# Values estimated by a neural network for possibly hypothetical materials (not simulated directly)

| Formula | Space group | System | Method | Remark | Formation energy ΔE_f with the Fermi level at the center of the bandgap [eV] |
|---|---|---|---|---|---|
| Ag₂CuVO₄ | P1, #1 | silver-site vacancy (v_Ag), in the growth that favours it most | ML-r²SCAN with HSE06 band edges | further charges may be stable | 0.14 |
| RbK₂PdF₅ | P4/mbm, #127 | fluorine interstitial (Fᵢ), in the growth that favours it most | ML-r²SCAN with HSE06 band edges | further charges may be stable | 0.65 |
| ordered BeSnAs₁.₅P₀.₅ | C2, #5 | phosphorus-site vacancy (V_P), in the growth that favours it most | ML-r²SCAN+rVV10 with HSE06 band edges | further charges may be stable | 1.61 |
| BaZn₁₅S₁₆ | P6₃mc, #186 | zinc-on-sulfur antisite defect (Zn_S), in the growth that favours it most | ML-r²SCAN+rVV10 with HSE06 band edges | further charges may be stable | 2.42 |
| Y₃PS₆ | Cmc2₁, #36 | sulfur interstitial (Sᵢ), in the growth that favours it most | ML-r²SCAN+rVV10 with HSE06 band edges | further charges may be stable | 0.78 |
| Ca3Al2Si3O12 | Ia-3d | interstitial H, in the growth that favours it most | ML-r²SCAN with HSE06 band edges | further charges may be stable | 1.67 |
| YZr₂VO₈ | I4̄, #82 | yttrium-on-zirconium antisite defect (Y_Zr), in the growth that favours it most | ML-r²SCAN with HSE06 band edges | further charges may be stable | 0.20 |
| Mg₃Nb₆O₁₁ | P3̄m1, #164 | nitrogen-for-oxygen substitution (N_O), in the growth that favours it most | ML-r²SCAN with HSE06 band edges | further charges may be stable | 0.65 |
| Sr₂GaAlSe₅ | Cmc2₁, #36 | rhodium-for-aluminum substitution (Rh_Al), in the growth that favours it most | ML-r²SCAN+rVV10 with HSE06 band edges | further charges may be stable | 0.55 |
| silver bismuth selenide | R3̄m, #166 | interstitial hydrogen (Hᵢ), in the growth that favours it most | ML-r²SCAN with HSE06 band edges | further charges may be stable | 1.50 |
| bismuth(III) sulfide | Pnma, #62 | arsenic-for-sulfur substitution (As_S), in the growth that favours it most | ML-r²SCAN+rVV10 with HSE06 band edges | further charges may be stable | 0.76 |
| CuBO₂ | I4̄2d, #122 | chlorine-for-oxygen substitution (Cl_O), in the growth that favours it most | ML-r²SCAN with HSE06 band edges | further charges may be stable | 3.61 |
| BaLa2O4 | Pnma | Cu on O's site, in the growth that favours it most | ML-r²SCAN with HSE06 band edges | further charges may be stable | 1.69 |
| hexaindium heptasulfide | P2₁/m, #11 | chlorine-for-sulfur substitution (Cl_S), in the growth that favours it most | ML-r²SCAN with HSE06 band edges | further charges may be stable | 0.27 |
| AgTl2AsS2 | I-4m2 | F on S's site, in the growth that favours it most | ML-r²SCAN+rVV10 with HSE06 band edges | further charges may be stable | 0.81 |
| RbYSe₂ | R3̄m, #166 | magnesium-for-yttrium substitution (Mg_Y), in the growth that favours it most | ML-r²SCAN+rVV10 with HSE06 band edges | further charges may be stable | 0.14 |